{"compound": "Ba3Sb", "space_group": "P4/mmm", "method": "ML-DFT-r2SCAN", "interband contribution to ε2 at 1.25 eV": 9}
{"compound": "Sn3GaSr3", "space_group": "C2/m", "method": "ML-DFT-r2SCAN", "real part of the dielectric function at 633 nm": 10}
{"compound": "SnLiKTe3", "space_group": "P21/m", "method": "ML-DFT-HSE06", "estimated minimum direct band gap with spin-orbit coupling [eV]": 0.7}
{"compound": "Ag5Cr5MgO16", "space_group": "C2", "method": "ML-r2SCAN+U", "magnetic energy difference ΔE = E_other − EFM (lowest-energy other order) [meV per magnetic atom]": 0}